Properties predicted by machine learning for known or invented materials (not first-principles results):

tetragonal Rh2Si2Tb (I4/mmm) by ML-r²SCAN → bulk modulus B 168 GPa
monoclinic CuKPdSe5 (P21/m) by ML-r²SCAN → bulk modulus B 26.1 GPa
monoclinic Al3BaZn3 (P21/m) by ML-r²SCAN → bulk modulus B 57 GPa
rhombohedral Al3Te2Ti (R3m) by ML-r2SCAN+rVV10 → bulk modulus B 46.0 GPa
monoclinic BaBiLaO6Sr (Pc) by ML-r2SCAN+rVV10 → bulk modulus B 115 GPa
SrGaNbO5 (C2/c) by ML-r²SCAN → bulk modulus B 116 GPa
monoclinic B4ErIr3O21V6 (Pc) by ML-r2SCAN+U → bulk modulus B 216 GPa
tetragonal LuNbO4 (P-4m2) by ML-r²SCAN → bulk modulus B 166 GPa
orthorhombic F7PtRbZr (Cmcm) by ML-r2SCAN+U → bulk modulus B 42.6 GPa
orthorhombic Cu5Mg5Mn2Se14Sn2 (Pmmm) by ML-r2SCAN+rVV10 → bulk modulus B 66 GPa
rhombohedral GdO6RbSbY (R32) by ML-r²SCAN → bulk modulus B 84 GPa
monoclinic Au2NiSc8 (C2/m) by ML-r²SCAN → bulk modulus B 82 GPa
DyAl3N4 (Cm) by ML-r²SCAN → bulk modulus B 168 GPa
tetragonal Cu4IrRh (P4/mmm) by ML-r²SCAN → bulk modulus B 203 GPa
orthorhombic Ni7P4Pr2 (Pmn21) by ML-r²SCAN → bulk modulus B 156 GPa
tetragonal B12Mo12Sc3Ti (P-4m2) by ML-r²SCAN → bulk modulus B 261 GPa
orthorhombic Fe2MoP12 (Pbcn) by ML-r²SCAN → bulk modulus B 154 GPa
orthorhombic AlMg5Y6 (Cmmm) by ML-r²SCAN → bulk modulus B 47.3 GPa
monoclinic AlMg5Zn6 (Cm) by ML-r²SCAN → bulk modulus B 61 GPa
cubic Na3NbTe4 (P-43m) by ML-r2SCAN+rVV10 → bulk modulus B 12.0 GPa
hexagonal C2SSiV4 (P-6m2) by ML-r2SCAN+rVV10 → bulk modulus B 213 GPa
tetragonal Cu2O4Pb (I41/a) by ML-r2SCAN+U → bulk modulus B 151 GPa
Y8SnBi (Cmmm) by ML-r²SCAN → bulk modulus B 49.1 GPa
monoclinic Al2Cd3Te6 (C2) by ML-r²SCAN → bulk modulus B 31.9 GPa